Estimates, from a fitted model

Columns: ML-estimated band gap [eV]; ML-estimated incompressibility [GPa]; ML-estimated heat of formation [eV atom⁻¹]
Mg0.86Cd0.14O: 5.48, 151, -2.83
ZnS$_{2}$H$_{2}$: 4.33, 22.2, -0.52
Sr$_{3}$(AsS$_{4}$)(AsO$_{4}$): 2.70, 46.9, -1.91
Ca$_{0.95}$Ba$_{0.05}$F$_{2}$: 11.21, 80, -4.25
CsPbI$_{0.9}$Br$_{2.1}$: 2.20, 14.1, -1.31
Cs$_{3}$PMo$_{3}$O$_{13}$: 3.12, 29.7, -2.24
AgBS2: 3.36, 79, -0.36
BiGeTe$_{3}$: 0.15, 34.9, -0.18
Dy$_{2}$O$_{2}$Hf$_{0.9}$C$_{0.1}$N$_{2}$: 2.94, 169, -2.82
La(TeO$_{4}$)F: 4.30, 89, -2.55
RbCdAs: 0.42, 28.7, -0.48
Cd$_{0.96}$Zn$_{0.04}$Al$_{2}$S$_{4}$: 3.91, 46.3, -1.21
Cu$_{1.99}$Zn$_{0.95}$Cd$_{0.08}$Ge$_{0.99}$Se$_{4}$: 1.37, 67, -0.45
P0.9Pt0.1: 0.80, 74, -0.31
Sc$_{0.08}$Ga$_{0.92}$N: 3.43, 187, -0.80
LiCu$_{3}$SnTe$_{4}$: 0.76, 40.3, -0.35
KMgBi$_{5}$O$_{9}$: 2.79, 51, -1.51
Zn$_{3}$CrP$_{4}$ (Pmn2$_{1}$, no. 31): 1.16, 81, -0.36
LiCeCdSe$_{3}$: 2.17, 44.5, -1.53
B$_{3}$Eu$_{0.02}$K$_{0.98}$: 1.69, 67, -0.14
Cs$_{9}$Bi$_{13}$O$_{24}$: 2.89, 23.9, -1.43
Ag$_{3}$K$_{3}$Nb$_{2}$Se$_{8}$: 1.91, 18.4, -0.85
Cs$_{0.8}$Na$_{1.2}$Te (Pnma, no. 62): 2.68, 15.8, -1.16
Ba$_{2}$As$_{1.7}$Bi$_{0.3}$S$_{5}$: 1.85, 30.5, -1.23